Estimated by a model fitted to DFT

formula & symmetry & system & theory & remark & result \\
\hline
4H-silicon carbide & P6₃mc & Si-vacancy-assisted migration of Si-site Mn, charge state 0 & surrogate HSE06 & - & migration barrier 4.99 eV \\
polar orthorhombic hafnium oxide & Pca2₁ & W–Ti defect pair (W_Hf–Ti_Hf) & ML-estimated HSE06 & - & pair binding energy for Fermi level at the host's own trapped hole's level (positive = bound) -0.02 eV \\
A-type lanthanum oxide & - & C–Ag defect pair (C_O–Ag_La) & surrogate HSE06 & - & pair binding energy for neutral pair from neutral constituents (positive = bound) 5.49 eV \\
zinc-blende gallium arsenide & - & Si–K defect pair (Si_As–K_Ga) & estimated HSE06 & - & pair binding energy for neutral pair from neutral constituents (positive = bound) 0.71 eV \\
wurtzite aluminum nitride & P6₃mc & O–Ca defect pair (Oᵢ–Ca_Al) & estimated HSE06 & - & pair binding energy for Ca_Al⁻ + Oᵢ⁰ ⇌ (Ca_Al–Oᵢ)⁻ (positive = bound) 0.63 eV \\
monoclinic gallium oxide & - & Sb–Mg defect pair (Sb_Ga–Mg_Ga) & surrogate HSE06 & - & pair binding energy for neutral pair from neutral constituents (positive = bound) 2.99 eV \\
zinc-blende cadmium telluride & F4̄3m & Se diffusing interstitially, charge state +2 & estimated r2SCAN & - & migration barrier 0.71 eV \\
rutile tin dioxide & P4₂/mnm & Li–Si defect pair (Liᵢ–Si_Sn) & surrogate HSE06 & - & pair binding energy for Si_Sn⁺ + Liᵢ⁺ ⇌ (Si_Sn–Liᵢ)²⁺ (positive = bound) 0.03 eV \\
zinc-blende gallium phosphide & F4̄3m & Zr diffusing interstitially, charge state +1 & surrogate r2SCAN & - & migration barrier 1.9 eV \\
m-zirconia & - & H–W defect pair (Hᵢ–W_Zr) & ML-predicted HSE06 & shallow levels aren't counted & charge-state transition level (-/2-) referenced to the VBM 4.95 eV \\
zinc-blende SiGe & F-43m & Be on Ge's site next to In on Si's site, an ordered alloy & ML-estimated HSE06 & shallow levels aren't counted & charge-state transition level (2-/3-) under the CBM 0.51 eV \\
bixbyite scandium oxide & - & Cu–P defect pair (Cuᵢ–P_Sc) & ML-predicted HSE06 & - & pair binding energy for Fermi level in the middle of the gap (positive = bound) 0.45 eV \\